Properties predicted by machine learning for real and hypothetical materials (not first-principles results)

With ML-r2SCAN meta-GGA, we obtain for tetragonal Al2Pt2FeMgTi2 (space group P-4m2, tetragonal) an energy of formation of -0.76 eV/atom.
Calculations on amorphous 48.1Ta2O5–51.9ZrO2 (mol%) with ML-r2SCAN+rVV10 (remark: a learned potential made the glass) yield a density of 7.02 g/cm³.
Calculations on tetragonal Pd2FeCr (space group I-4m2, tetragonal) with ML-r2SCAN meta-GGA yield a plasma frequency of 4.26 eV.
Calculations on the orthorhombic MgCu2SiS4 (0 1 0) surface (space group Pmn21, orthorhombic) with an ML model of the study of adsorption in HSE06+D4 (starting from r2SCAN's structures) yield an adsorption energy of O by HSE06+D4 of 1.65 eV.
Calculations on a neutral O vacancy defect in orthorhombic InNaCO4 (space group Pnma, orthorhombic) (μ_O at the O-rich limit) with ML-r2SCAN meta-GGA yield a defect formation energy of 4.38 eV.
Calculations on the rhombohedral Lu4Sr3O9 (10-10) surface (space group R32, rhombohedral) with ML-r2SCAN meta-GGA yield an ionization energy of 4.38 eV.
Calculations on tetragonal GaHg2CuSe4 (space group I-4, tetragonal) with ML-HSE06 hybrid DFT yield an estimated band gap of 0.45 eV.
With ML-r2SCAN+rVV10 with HSE06 band edges, we obtain for N substituting for O in triclinic C12H10Dy2O16 (space group P-1, triclinic) (remark: further charges may be stable; 4f levels left out) a transition level above valence band (0/-1) of 2.89 eV.
Calculations on orthorhombic In3LiSb2S2 (space group Cmme, orthorhombic) with ML-r2SCAN meta-GGA yield an energy of formation of -0.59 eV/atom.
Calculations on monoclinic Ir4Cu4Sc3Mg4Y3 (space group C2, monoclinic) with ML-r2SCAN meta-GGA yield a plasma frequency of 2.83 eV.
With ML-r2SCAN+rVV10 with HSE06 band edges, we obtain for F-43m ZnS(110) on Fd-3m Ge(110) a valence offset (film less substrate) of -2.18 eV.
Calculations on trigonal W3HfO8 (space group P3m1, trigonal) with ML-r2SCAN meta-GGA yield an energy of formation of -2.46 eV/atom.
Calculations on Ir2Si on InAlAs2(001) with ML-r2SCAN with HSE06 band edges (remark: this method failed a lab check) yield an electron barrier of 0.62 eV.
With ML-r2SCAN meta-GGA, we obtain for monoclinic HfKO4 (space group C2/c, monoclinic) an estimated band gap of 2.08 eV.
With ML-r2SCAN meta-GGA, we obtain for Zn3Ta/a-HfSiO4 (remark: a learned potential made the glass) a unrelaxed work of separation of 0.60 J/m².
Calculations on monoclinic Er7S6Cl9 (space group P2/c, monoclinic) with ML-r2SCAN+rVV10 yield a hole mass of 1.38 m_e.